Estimates, from a fitted model

Update: Na2ZnScF7 ML-estimated bulk modulus is 66 GPa.

Update: Mn4Si2O7(OH)2 ML-estimated bulk modulus is 93 GPa.

Update: CsK12EuCo6S17 ML-estimated bulk modulus is 22.2 GPa.